Estimates, from a fitted model

# ML-estimated atomic volume [Å³]; ML-estimated thermal conductivity [W/(m K)]; ML-estimated Debye temperature θ_D [K]; ML-estimated bulk modulus K [GPa]
RbScP$_{2}$Se$_{7}$: 28.2 0.9 165 18.5
VHg$_{3}$O$_{4}$: 16.28 1.7 184 65
Ce3GaCl3: 28.4 1.5 216 44.7
EuMnNiH$_{4}$: 10.54 3.3 369 57
Tl3Sm(PS4)2: 25.4 0.55 188 26.5
P2$_{1}$/c Li$_{2}$Ca(SO$_{4}$)$_{2}$: 12.23 1.6 448 45.6
NaTb$_{2}$IrN$_{6}$: 12.49 6.9 368 134
CuVH$_{5}$C$_{2}$O$_{4}$: 9.98 1.9 364 28.6
SrCuCO$_{3}$F$_{2}$: 11.51 2.3 401 76
H4Rh2C6SeN2Cl6: 17.50 1.7 183 10.8
Sr$_{18}$Ti$_{3}$TeO$_{26}$: 15.73 1.6 420 97
MgH10N4Cl2O2: 10.16 1.7 360 20.6
Ba$_{3}$Ge$_{2}$P$_{4}$: 28.5 1.6 266 44.7
Y$_{3}$SO$_{7}$: 12.89 2.6 463 127
Sb$_{2}$I$_{4}$O$_{13}$: 15.37 2.6 244 36.3
Na$_{5}$N$_{2}$ClO$_{4}$: 15.23 1.7 334 28.3
Pmc2$_{1}$ NaSi$_{3}$As$_{3}$: 23.4 3.8 268 31.8
CdC6ON2H6Cl2: 12.37 1.6 239 13.5
Yb$_{6}$P$_{43}$Ir$_{4}$: 17.87 4.5 385 94
KSi$_{2}$: 25.8 4.4 333 29.8
NaZnHCO$_{4}$: 10.82 1.4 385 48.8
Ba0.1Hg7.4As4Cl6: 25.9 0.55 140 29.1
Cu$_{0.372}$Li$_{0.558}$Cd$_{2.15}$In$_{0.93}$Se$_{4}$: 26.4 2.0 195 44.2
Sr$_{2}$CeGeO$_{6}$: 13.77 3.2 435 129